La₂PtSi₂ (Pbam)
functional: ML-r2SCAN+rVV10
estimated VBM–CBM gap: 0.0 eV

BaTa₄As₂O₁₆ (Cmc2₁)
functional: ML-DFT (r2SCAN)
estimated VBM–CBM gap: 3.1 eV